# Approximate values from a learned model for possibly hypothetical materials (not simulated directly)

At the ML-r2SCAN level, the (10$\bar{1}$1) facet of HfMo$_4$C$_5$ (P6$_3$/mmc, No. 194) shows a surface energy γ of 3.21 J m-2.

According to ML-r²SCAN+rVV10, the (20$\bar{2}$1) facet of ZrCo$_3$ (P6$_3$/mmc, No. 194) has a surface energy γ of 2.58 J m-2.

According to ML-r²SCAN+rVV10, the (201) facet of Nb$_2$Ga$_2$BiSbO$_{10}$ (P$\bar{4}$m2, No. 115) has a surface energy γ of 0.84 J m-2.

According to ML-r2SCAN, the (10-11) surface of PtW7 (P-6m2) has a surface energy γ of 3.49 J m-2.

At the ML-r2SCAN level, the (100) facet of Sc$_2$MgRh$_3$ (P4/mmm, No. 123) shows a surface energy γ of 2.05 J m-2.

According to ML-r2SCAN, the (411) surface of Er4Rh7Ge6 (Im-3m) has a surface energy γ of 1.75 J m-2.

At the ML-r2SCAN level, the (0001) facet of Zr$_3$N$_4$ (R$\bar{3}$m, No. 166) shows a surface energy γ of 0.85 J m-2.

According to ML-r2SCAN, the (51$\bar{2}$) facet of AgZnInS$_3$ (Cm, No. 8) has a surface energy γ of 0.48 J m-2.